Estimates for ideal, clean interfaces

- Ni$_3$Sn$_4$(20-1) [C2/m]/YPO$_4$(100) [I4$_1$/amd] interface: estimated r2SCAN+rVV10 (remark: this method failed a lab check: work of separation) work of separation 0.5 J/m²
- MoP(10-10) [P-6m2]/CdGeAs$_2$(110) [I-42d] interface: estimated r2SCAN+rVV10 (remark: this method failed a lab check: work of separation) work of separation 1.09 J/m²
- VN(100) [Fm-3m]/ZrB$_2$(11-20) [P6/mmm] interface: estimated r2SCAN+rVV10 work of separation 2.88 J/m²
- Mo(110) [Im-3m]/Ga$_2$Te$_5$(101) [I4/m] interface: estimated r2SCAN+rVV10 (remark: this method failed a lab check: work of separation) work of separation 2.73 J/m²
- VRh$_3$(111) [Pm-3m]/SrMg$_2$As$_2$(0001) [P-3m1] interface: estimated r2SCAN+rVV10 (remark: this method failed a lab check: work of separation) work of separation 1.94 J/m²
- Na(110) in contact with BaF$_2$(111): estimated r2SCAN+rVV10 (remark: this method failed a lab check: a work of adhesion's change between two substrates) work of separation 0.28 J/m²
- Pm-3m Ti3AlN(100) on Pm-3m FeNi3(111): estimated r2SCAN+rVV10 work of separation 4.16 J/m²
- W(110) [Im-3m]/B$_{13}$C$_2$(01-12) [R-3m] interface: estimated r2SCAN+rVV10 work of separation 5.36 J/m²